About these data: all values are estimated by a machine-learned model of the named method and are neither calculated nor measured. Some random noise has been added.

Within the surrogate HSE approximation, the pair binding energy for neutral defects (positive means attraction) for the Y_{Si}–Mo_{i} complex in Si-I takes the value 2.6 eV.
Next is substitutional vanadium on the Si site neighboring substitutional Cu on the Ge site in zinc blende SiGe (ordered alloy), where surrogate HSE puts the E_b (neutral pair from neutral constituents, positive means attraction) at 1.6 eV.
Evaluating the defect-pair binding energy for a pair of adjacent defects in ML WS2 comprising gallium at a site normally held by W and substitutional germanium on the W site (remark: all defects neutral) with surrogate HSE gives about 1.56 eV.
Going by surrogate r²SCAN, the dopant segregation energy (positive if the dopant prefers the semiconductor interior to every interface site) for substitutional indium at the interface that SiGe(110) forms with CuAl (remark: an idealized interface) should be -1.0 eV.
Entry for an Au_Si-Niᵢ pair in Si-I: surrogate HSE E_bind for neutral defects (isolated defects minus complex) = about 1.2 eV.
Q: What is the surrogate r²SCAN work of adhesion (energy per area to part the interface into relaxed surfaces, leaving the impurity where the energy is lower) for the Pd(111)/OsO2(110) stack with boron at 6.6 atoms per nm² between the layers (remark: not checked against measurements)? A: about 1.6 J m-2.
System: a complex of a Be atom occupying a Sn lattice site and an Au atom occupying a Sn lattice site (Be_Sn–Au_Sn) in α-tin monoxide (P4/nmm); functional: surrogate HSE; binding energy (positive if they attract) (between neutral defects): 0.70 eV.
The table lists the surrogate r2SCAN+rVV10 relaxed work of separation (cost per unit area of detaching the film, with the impurity on the more favourable face) for Sn(100) on MoO2(010) with an amount of chlorine equivalent to 1.08 ML trapped beneath the film (remark: this method has passed no lab check, and failed one on pairs that react) as about 0.9 J m-2.
Question: For β-gallia-type Ga2O3(100) covered first with a sheet density of 7.1e14 fluorine atoms per cm² and then with Ir(001) (remark: this method failed a lab check: a work of adhesion's change between two substrates), what is the relaxed work of separation in surrogate r2SCAN+rVV10? Answer: about 0.43 J m-2.
With surrogate r²SCAN, the work of separation for an interface holding hydrogen at 2.38 monolayer coverage between Bi(0001) and Mo2C(111) (remark: not checked against measurements) is 0.3 J m-2.
With surrogate r²SCAN, the segregation energy (minimum dopant energy over interface sites minus its energy within the semiconductor) for the WGe2/Si(001) interface with bismuth at a site normally held by Si (remark: an idealized interface) is about -1.3 eV.
Modelling a nearest-neighbor Re$_{Si}$–Be$_{Si}$ pair in diamond cubic silicon (Fd$\bar{3}$m) with surrogate HSE, one finds that the pairing energy (neutral defects, > 0 is attractive) is 0.5 eV.
The surrogate r2SCAN+rVV10 number for the relaxed work of adhesion of Ru(0001) bonded to baddeleyite-type ZrO2(-111) with fluorine at an areal density of 11.3 nm^-2 in between (remark: this method failed a lab check: a work of adhesion's change between two substrates) is 1.5 J m-2.
The short answer is that the surrogate HSE binding energy (positive if they attract) (between neutral defects) for a Ni<sub>i</sub>-N<sub>O</sub> pair in rutile tin dioxide is 3.0 eV.
